# Neural-network predictions

At the ML-r²SCAN level, the Al_Sb + Sb_Al antisite pair in aluminum antimonide [Immm] (charge: 0) shows a formation energy of a close antisite pair of 2.06 eV.
At the ML-r²SCAN level, Hf4Be3ZnS12 [R3c] shows an optical dielectric constant of 7.20.
At the ML-r²SCAN level, BiMgF6 [P-31c] shows a plasma frequency of 1.36 eV.
At the ML-r²SCAN level, a (0001) slab of Y3MgIn2Pt2Rh [P-3m1] shows a work function Φ of 3.39 eV.
At the ML-r²SCAN level, Zn in the Al matrix (T = 500 K) shows a Gibbs energy of GB segregation of -0.16 eV.
According to ML-r²SCAN, LiBF4·H2O [Pnna] has an electron band mass of 0.66 mₑ.
At the ML-RPBE level, a (10-13) slab of MgPtSn2 [P-3m1] shows an adsorption energy of atomic oxygen at the GGA-RPBE level of -0.23 eV.
At the ML-r²SCAN+rVV10 level, a (131) slab of Y3Se [Cmcm] shows a surface energy σ of 1.11 J/m².
At the ML-r²SCAN level, Ho2GeRu2Pt2O13 [P42/mnm] (remark: 4f levels left out) shows a predicted band-gap energy of 0.36 eV.
At the ML-r²SCAN level, the (210) surface of Ba2NiMoO6 [Fm-3m] (from the bulk band edges) shows an IP of 5.05 eV.
At the ML-r²SCAN level, LaNi2Ga2 [P4/nmm] shows a predicted band-gap energy of 0.00 eV.
According to ML-RPBE, the (111) surface of GdMg3 [Pm-3m] has an adsorption energy of atomic nitrogen at the GGA-RPBE level of -1.60 eV.
At the ML-r²SCAN+rVV10 level, Si–As–Te glass (39 at.% Si, 27 at.% As and 34 at.% Te) (remark: a learned potential made the glass) shows a Young's modulus of elasticity of 30.9 GPa.
According to ML-r²SCAN, K2V(SeO4)2·2H2O [P-1] has an ε(0) of 6.7.
According to ML-r²SCAN+rVV10, SrCrF6 [R-3] has a formation energy from the elements of -3.34 eV/atom.
According to ML-r²SCAN, ZnInFe8Rh5Au5 [P4/mmm] has a shear modulus of 53 GPa.
At the ML-r²SCAN level, PtCuAu6 [P4/mmm] shows a plasma frequency of 6.97 eV.
According to ML-r²SCAN+rVV10, the Sc_In + In_Sc antisite pair in NdYScIn2Te6 [P63mc] (charge: 0) has a formation energy of a close antisite pair of 0.56 eV.
At the ML-r²SCAN+rVV10 level, monolayer SnS on Ta(110) shows an unrelaxed separation energy per unit area of 4.64 J/m².
According to ML-r²SCAN, a neutral barium vacancy in Ba3Ga6Sn4P8 [Pc] (in the barium-rich limit) has a formation energy E_f of 4.05 eV.
According to ML-r²SCAN+rVV10, amorphous Bi59Y21Si20 oxynitride with 22% N (remark: a learned potential made the glass) has a formation energy per atom (E_form) of -1.98 eV/atom.
At the ML-r²SCAN+rVV10 with HSE06 band edges level, a TiH2(101) (I4/mmm) contact on CrSBr(001) (Pmmn) (remark: this method failed a lab check) shows an n-SBH of 0.22 eV.
According to ML-r²SCAN+rVV10, Y10Pb3As3 [P2/m] has a shear modulus of 42.8 GPa.
At the ML-HSE06 level, In6Ge12Bi3S32 [Cm] shows a predicted band-gap energy of 0.04 eV.